Machine-learning estimates, not calculations

diamond cubic Si (Fd-3m), interstitial Li next to interstitial Na; ML-predicted HSE06; binding energy (positive if they attract) (between neutral defects) 0 eV
wurtzite GaN (P63mc), C on N's site next to Cu on Ga's site; ML-HSE06; binding energy (positive if they attract) (between neutral defects) 1.07 eV
Si2N2O (Cmc21), S on N's site next to interstitial F; ML-predicted HSE06; binding energy (positive if they attract) (S_N(+1) + F_i(0) → S_N–F_i(+1)) 0.7 eV
α-quartz SiO2 (P3221), Zr on Si's site next to interstitial C; ML-predicted HSE06 (remark: shallow levels aren't counted); transition level above valence band (0/-1) 5.23 eV